Estimated by a model fitted to DFT

Pd(111) on SiC(11−20) (4H structure) was studied in estimated r2SCAN+rVV10 (remark: this method failed its lab check), where its work of separation W_sep equals 3.8 J m⁻². the bcc Cr(100)/cubic SrCl2(111) interface was studied in estimated r2SCAN+rVV10 (remark: this method failed a lab check: work of separation), where its work of separation W_sep equals 0.4 J m⁻². the CaCu5-type YCo5(11-21)/α-Ti3AlC2(0001) interface was studied in estimated r2SCAN+rVV10, where its work of separation W_sep equals 4.4 J m⁻². Ru(0001) on CoSi2(110) (fluorite structure) was studied in estimated r2SCAN+rVV10 (remark: this method has passed no lab check, and failed one on pairs that react), where its work of separation W_sep equals 4.6 J m⁻². Pna21 MgSiN2(100) on Immm Na2PtO2(011) was studied in estimated r2SCAN+rVV10, where its work of separation W_sep equals 1.7 J m⁻². Na(110) on MoC(10−10) (tungsten carbide structure) was studied in estimated r2SCAN+rVV10 (remark: this method has passed no lab check, and failed one on pairs that react), where its work of separation W_sep equals 1.8 J m⁻². Tl(0001) on Pd-ended PdCoO2(0001) (delafossite structure) was studied in estimated r2SCAN+rVV10 (remark: this method has passed no lab check, and failed one on pairs that react), where its work of separation W_sep equals 2.9 J m⁻². Within estimated r2SCAN+rVV10, the hexagonal MoC(10-10)/rhombohedral B13C2(0001) interface is found to have a work of separation W_sep of 4.6 J m⁻². Within estimated r2SCAN+rVV10, Fd-3m LuRh2(111) on F-43m HfPdSn(100) (remark: this method failed a lab check: work of separation) is found to have a work of separation W_sep of 3.6 J m⁻². the rhombohedral RbSmSe2(10-14)/SiO2(101) (I-42d) interface was studied in estimated r2SCAN+rVV10, where its work of separation W_sep equals 1.7 J m⁻². Within estimated r2SCAN+rVV10, the CaCu5-type YCo5(0001)/rhombohedral MoS2(0001) interface (remark: this method failed a lab check: work of separation) is found to have a work of separation W_sep of 1.7 J m⁻². the cubic Ar(100)/rhombohedral LaAlO3(10-14) interface was studied in estimated r2SCAN+rVV10, where its work of separation W_sep equals 0.2 J m⁻². the cubic Nb3Ge(100)/orthorhombic ZrPtGe(101) interface was studied in estimated r2SCAN+rVV10, where its work of separation W_sep equals 3.7 J m⁻². Within estimated r2SCAN+rVV10, the fcc Al(100)/hexagonal WN(0001) interface is found to have a work of separation W_sep of 4.8 J m⁻². the L10 NbIr(101)/tetragonal MgF2(101) interface was studied in estimated r2SCAN+rVV10 (remark: this method failed a lab check: work of separation), where its work of separation W_sep equals 1.7 J m⁻². Within estimated r2SCAN+rVV10, the β-ThCl4(101)/rhombohedral NaInSe2(11-20) interface is found to have a work of separation W_sep of 0.5 J m⁻². the B2 ErMg(111)/orthorhombic ThSe2(100) interface was studied in estimated r2SCAN+rVV10 (remark: this method failed a lab check: work of separation), where its work of separation W_sep equals 2 J m⁻². Nb(110) on TaC(001) (rock salt structure) was studied in estimated r2SCAN+rVV10 (remark: this method has passed no lab check, and failed one on pairs that react), where its work of separation W_sep equals 3.7 J m⁻². Within estimated r2SCAN+rVV10, the fluorite-type NiSi2(110)/oP10-CrB4(100) interface is found to have a work of separation W_sep of 3.7 J m⁻². Within estimated r2SCAN+rVV10, the orthorhombic Pb2OClF(111)/tetragonal Pr2O2Te(101) interface is found to have a work of separation W_sep of 1.1 J m⁻². Within estimated r2SCAN+rVV10, the hexagonal Re(0001)/tetragonal Pd4S(110) interface is found to have a work of separation W_sep of 4.6 J m⁻². Within estimated r2SCAN+rVV10, Fm-3m SrS(100) on P213 FeSi(110) is found to have a work of separation W_sep of 0.8 J m⁻². Within estimated r2SCAN+rVV10, the cubic CoAl(100)/L12 HfIr3(100) interface is found to have a work of separation W_sep of 6.9 J m⁻². Within estimated r2SCAN+rVV10, the orthorhombic Ir2Si(001)/orthorhombic Ru2Si(001) interface is found to have a work of separation W_sep of 5.5 J m⁻².